Estimates for ideal, clean interfaces

1. Pm-3m HfRu(100) on P6/mmm YCu5(0001): ML-r2SCAN+rVV10 ideal work of separation 3.9 J/m²
2. hexagonal La$_{10}$Si$_8$O$_3$ (10-10)/orthorhombic Al$_2$TiO$_5$ (010) stack: ML-r2SCAN+rVV10 (remark: this method failed a lab check: work of separation) ideal work of separation 1.5 J/m²
3. L12 NbIr$_3$ (110)/rhombohedral LaCuO$_3$ (11-20) stack: ML-r2SCAN+rVV10 ideal work of separation 4.2 J/m²
4. Fm-3m ZrN(100) on P63/mmc Zr(10-11): ML-r2SCAN+rVV10 ideal work of separation 3.1 J/m²